Surrogate-model predictions

monoclinic HfO2 (P21/c), As on O's site next to Re on Hf's site; ML-predicted HSE (remark: shallow levels aren't counted); E(2−/3−) - E_VBM 5.38 eV